This document contains no calculations or measurements, only machine-learned estimates of what each named method would give. Some random noise has been added.

Going by ML-estimated r2SCAN, the interface segregation energy for one Fe atom in an interstitial position at the interface that Si(110) forms with PtGe2 (CaCl2 type) (remark: an idealized interface) should be about -1.5 eV.
The ML-estimated r2SCAN+rVV10 work of separation (relaxed separated slabs minus the joined interface, per unit area, with the impurity on its preferred side) for RuAl(110) on CaF2(110) (fluorite structure) with 7.2 atoms/nm² of Cl trapped beneath the film (remark: this method failed a lab check: a work of adhesion's change between two substrates) is 0.4 J/m².
For one Hf atom in an interstitial position trapped by a single Al4V defect in silicon, the interstitial trapping energy (energy before capture minus energy after, neutral charge states throughout) expected from ML-estimated HSE06 is 1.3 eV.
With exchange and correlation described by ML-estimated HSE06, the incremental binding energy (separate cluster and interstitial minus the combined complex, all neutral) for the H_i defect attached to a vacancy with three Be on neighbouring lattice sites in Ge is about 2.46 eV.
System: the Ir(111)/YF3(111) (β-YF3 structure) stack with Cl at 0.44 monolayer coverage between the layers (remark: not checked against measurements); functional: ML-estimated r2SCAN; relaxed separation work (lower of the values for leaving the impurity on the film or on the substrate): 0.1 J/m2.
For the neutral complex binding energy for the product of a single Mn interstitial falling into a vacant Hf site in Hf0.5Zr0.5O2 in hafnia's polar orthorhombic form, with Hf and Zr in alternate (001) planes, the ML-estimated HSE06 value is 9.7 eV.
[ML-estimated HSE06] The pair binding energy for monoclinic ZrO2 with Cl on the O sublattice sitting right next to Na occupying one Zr site (remark: all defects neutral) is 6.0 eV.
According to ML-estimated HSE06, the neutral-pair binding energy (positive when the pair is more stable than its separate neutral parts) for the O monovacancy and Na occupying one Hf site on neighbouring sites in HfZrO4 equals about 7.6 eV.
The ML-estimated HSE06 data give the binding energy (cost of moving the two defects far apart, all species neutral) for an adsorbed Na atom and one Mn atom adsorbed on the sheet on neighbouring sites in monolayer WSe2 as 1.89 eV.
Note on an interstitial Pd atom at the interface between amorphous Ta0.6Si0.4O2.3 and Si(001) (remark: an idealized interface; a learned potential made the glass): interfacial dopant segregation energy with ML-estimated r2SCAN is about -0.3 eV.
[ML-estimated HSE06] The pair binding strength (energy by which the neutral pair lies below its separate neutral constituents) for the nearest-neighbour pair of the Mo_i defect and Sc occupying one Mo site in bulk 2H-MoS2 is 1.62 eV.
Evaluating the segregation energy (negative when the best interface site is more stable than a site inside the semiconductor) for one Te atom in place of a host Si atom at the NiGe/Si(111) interface (remark: an idealized interface) with ML-estimated r2SCAN gives about -1.2 eV.
The ML-estimated HSE06 result for the binding energy of SiGe, ordered as zinc blende (the real alloy is random) with one As atom in place of a host Ge atom sitting right next to H on the Si sublattice (remark: all defects neutral) is about 1.8 eV.
The predicted binding energy (separated minus paired, all defects neutral) for the nearest-neighbour pair of the Ge-on-Si substitution and a single vanadium interstitial in 4H-SiC, using ML-estimated HSE06, is about 0.87 eV.
For a system consisting of Cd(0001) bonded to M′-fergusonite-type YTaO4(-111) with a sheet density of 6.5e14 P atoms per cm² in between (remark: this method failed a lab check: a work of adhesion's change between two substrates), the ML-estimated r2SCAN+rVV10 work of separation after relaxation is 0.5 J/m2.
